Calculated results with some random noise added

approximate HSE06 predicts that the nearest-neighbour pair of the Sc_Ga substitutional defect and the Cd_Ga substitutional defect in wurtzite GaN has a stabilization energy of the pair in Cd_Ga(-1) + Sc_Ga(0) → Cd_Ga–Sc_Ga(-1) of -0.11 eV.